Estimates, from a fitted model

Columns: ML-estimated elastic stiffness c_44 [GPa]; ML-estimated thermal conductivity [W/m·K]; ML-estimated average atomic volume [Å³]; ML-estimated bulk modulus [GPa]
Ti-Pb compound Ti$_{0.98}$Pb$_{0.02}$, 53 16.8 17.68 105
Ca0.99Sm0.01Ga2, 46 11.3 21.8 54
Hf-Pd compound Hf$_{3}$Pd$_{7}$, 72 21.5 16.32 170
Ho-Zr compound Ho$_{0.65}$Zr$_{0.35}$, 28 10.2 28.4 51
Cs2Rh, 3.2 4.17 44.8 12.5
cerium barium palladium sulfide (CeBaPdS$_{4}$), 23 1.18 24.1 55
Yb-Sc compound YbSc$_{2}$, 24 6.2 29.5 37.4
Er$_{2}$Sn$_{3}$Te$_{4}$Pb, 22 0.85 30.6 42.1
CuSF$_{8}$, 7.2 1.52 13.62 12.7
hafnium monophosphide, 64 22.8 17.66 157
ErGa5Co, 56 36.6 17.02 98
lithium thulium ruthenium oxide (Li$_{24}$Tm$_{2}$Ru$_{3}$O$_{21}$), 64 2.88 9.23 93
europium titanium tantalum oxide (EuTi$_{0.95}$Ta$_{0.05}$O$_{3}$) [Pm$\bar{3}$m], 110 3.97 12.01 185
Ta0.2W0.8, 140 119 16.17 290
KRbI2, 3.2 1.54 47.0 11.4
rubidium silver bismuth chloride [Fm$\bar{3}$m], 7.9 0.434 30.5 26.8
PbSCl10, 5.3 0.66 28.1 10.7
Ti-Mn-Co compound Ti$_{3}$MnCo$_{2}$, 70 23.1 13.53 156
indium lead oxide (In$_{4}$Pb$_{3}$O$_{12}$) [R$\bar{3}$], 63 3.54 12.77 170
Mg$_{2.43}$Fe$_{0.47}$Ca$_{0.12}$Al$_{1.98}$Si$_{2.95}$Ge$_{0.05}$O$_{12}$, 100 4.78 9.60 174
Sc-Ga-In-Sn compound Sc$_{5}$Ga$_{0.1536}$In$_{0.0064}$Sn$_{3}$, 51 2.41 22.9 78
sodium palladium fluoride (Na$_{2}$PdF$_{6}$) [P4$_{2}$/mnm], 20 2.11 13.22 32.2
praseodymium silver bromide (Pr$_{3}$Ag$_{2}$Br$_{11}$), 9 0.436 29.5 29.2
strontium cadmium chloride (Sr$_{3}$CdCl$_{8}$), 12 0.89 26.7 34.1
Mn2.43Fe0.47Ca0.12Al1.98Si0.45Ge2.55O12, 80 3.11 10.40 170
Pr2Fe4Si2B2C, 80 5.01 13.52 143
ytterbium germanide (YbGe$_{3}$), 52 18.7 19.58 75
Mn-Fe compound MnFe, 140 28.2 11.99 136
Ta-W compound Ta$_{0.82}$W$_{0.18}$, 90 46.0 17.64 213
Tm-Dy compound Tm$_{0.98}$Dy$_{0.02}$, 29 11.1 30.3 45.2
Tb2Zr2O7, 90 1.95 13.25 170
iron gallium oxide (Fe$_{0.97}$Ga$_{0.03}$O), 50 5.6 10.15 157